Estimates for ideal, clean interfaces

surrogate r2SCAN+rVV10 predicts that the zinc(0001)/B-terminated scandium diboride (11−21) interface (remark: this method has passed no lab check, and failed one on pairs that react) has an ideal work of separation of 2.52 J m-2.

surrogate r2SCAN+rVV10 predicts that hafnium dodecaboride (100) [Fm-3m] on a hafnium oxide (100) [P4_2/nmc] substrate (remark: this method failed a lab check: work of separation) has an ideal work of separation of 1.99 J m-2.

surrogate r2SCAN+rVV10 predicts that holmium(10-10) [P6_3/mmc] on a lutetium niobate (010) [C2/c] substrate (remark: this method failed a lab check: work of separation) has an ideal work of separation of 1.63 J m-2.

surrogate r2SCAN+rVV10 gives zirconium ditelluride (0001) [P-3m1] on a tungsten ditelluride (001) [Pmn2_1] substrate an ideal work of separation of 0.29 J m-2.

surrogate r2SCAN+rVV10 gives lanthanum monoselenide (100) [Fm-3m] on a Na2PtO2(010) [Immm] substrate (remark: this method failed a lab check: work of separation) an ideal work of separation of 1.06 J m-2.

surrogate r2SCAN+rVV10 gives ruthenium(10-10) [P6_3/mmc] on a strontium selenide (100) [Fm-3m] substrate (remark: this method failed a lab check: work of separation) an ideal work of separation of 1.88 J m-2.

surrogate r2SCAN+rVV10 gives titanium(0001) [P6_3/mmc] on a ferric oxide (0001) [R-3c] substrate (remark: this method failed a lab check: work of separation) an ideal work of separation of 3.84 J m-2.

surrogate r2SCAN+rVV10 predicts that Hf2Te(001) [C2/m] on a CsS(011) [Immm] substrate (remark: this method failed a lab check: work of separation) has an ideal work of separation of 0.41 J m-2.